{"compound": "Ni (111) on BaO (001) (rock salt type)", "method": "ML-r²SCAN+rVV10 with HSE06 band edges", "electron Schottky barrier [eV]": 1.43}
{"compound": "Al₃Sc (111) on LaInO₃ (010) (orthorhombic perovskite type)", "method": "ML-r²SCAN+rVV10 with HSE06 band edges", "electron Schottky barrier [eV]": 1.13}
{"compound": "K(110) on KTaO3(110) (cubic perovskite structure)", "method": "ML-r²SCAN+rVV10 with HSE06 band edges", "electron Schottky barrier [eV]": -0.72}
{"compound": "Nb (110) on Bi₂O₃ (1̄01) (bismite type)", "method": "ML-r²SCAN+rVV10 with HSE06 band edges", "electron Schottky barrier [eV]": 1.16}
{"compound": "Ba (110) on Mg-terminated KMgF₃ (001) (cubic perovskite type)", "method": "ML-r²SCAN+rVV10 with HSE06 band edges", "electron Schottky barrier [eV]": 1.82}
{"compound": "Ni (111) on CeO₂ (110) (fluorite type)", "method": "ML-r²SCAN+rVV10 with HSE06 band edges", "electron Schottky barrier [eV]": 0.90}
{"compound": "Ni (001) on LaAlO₃ (101̄0) (rhombohedral perovskite type)", "method": "ML-r²SCAN+rVV10 with HSE06 band edges", "electron Schottky barrier [eV]": 1.97}
{"compound": "Ti(0001) on KCl(001) (rock salt structure)", "method": "ML-r²SCAN+rVV10 with HSE06 band edges", "electron Schottky barrier [eV]": 1.21}
{"compound": "Zn (0001) on MgCO₃ (101̄4) (calcite type)", "method": "ML-r²SCAN+rVV10 with HSE06 band edges", "electron Schottky barrier [eV]": 2.54}
{"compound": "Rh (111) on NaTaO₃ (001) (orthorhombic perovskite type)", "method": "ML-r²SCAN+rVV10 with HSE06 band edges", "electron Schottky barrier [eV]": 0.68}
{"compound": "Cd(0001) on MgF2(100) (rutile structure)", "method": "ML-r²SCAN+rVV10 with HSE06 band edges", "electron Schottky barrier [eV]": 1.87}
{"compound": "RuAl (110) on Mg₂SiO₄ (100) (olivine type)", "method": "ML-r²SCAN+rVV10 with HSE06 band edges", "electron Schottky barrier [eV]": 3.33}
{"compound": "CoAl(110) on SrO(110) (rock salt structure)", "method": "ML-r²SCAN+rVV10 with HSE06 band edges", "electron Schottky barrier [eV]": 1.53}
{"compound": "W (110) on ZnGa₂O₄ (001) (spinel type)", "method": "ML-r²SCAN+rVV10 with HSE06 band edges", "electron Schottky barrier [eV]": 0.63}
{"compound": "CuAu (101) on SrF₂ (110) (fluorite type)", "method": "ML-r²SCAN+rVV10 with HSE06 band edges", "electron Schottky barrier [eV]": 4.39}
{"compound": "Al₃Sc (111) on KTaO₃ (110) (cubic perovskite type)", "method": "ML-r²SCAN+rVV10 with HSE06 band edges", "electron Schottky barrier [eV]": -0.51}
{"compound": "Ga(010) on ZnWO4(010) (wolframite structure)", "method": "ML-r²SCAN+rVV10 with HSE06 band edges", "electron Schottky barrier [eV]": 0.47}
{"compound": "Re (0001) on Li₂SiO₃ (100) (lithium metasilicate type)", "method": "ML-r²SCAN+rVV10 with HSE06 band edges", "electron Schottky barrier [eV]": 3.11}
{"compound": "Pt(001) on YOF(0001) (rhombohedral oxyfluoride structure)", "method": "ML-r²SCAN+rVV10 with HSE06 band edges", "electron Schottky barrier [eV]": 4.26}
{"compound": "Ce (001) on PbO (001) (litharge type)", "method": "ML-r²SCAN+rVV10 with HSE06 band edges", "electron Schottky barrier [eV]": 0.27}
{"compound": "Al (001) on Sc₂O₃ (110) (bixbyite type)", "method": "ML-r²SCAN+rVV10 with HSE06 band edges", "electron Schottky barrier [eV]": 1.49}
{"compound": "K (110) on Li₂CO₃ (001) (zabuyelite type)", "method": "ML-r²SCAN+rVV10 with HSE06 band edges", "electron Schottky barrier [eV]": 1.43}
{"compound": "Zr (0001) on Ga₂O₃ (011̄2) (corundum structure)", "method": "ML-r²SCAN+rVV10 with HSE06 band edges", "electron Schottky barrier [eV]": 0.43}
{"compound": "Sb(0001) on Li3PO4(110) (lithiophosphate structure)", "method": "ML-r²SCAN+rVV10 with HSE06 band edges", "electron Schottky barrier [eV]": 5.33}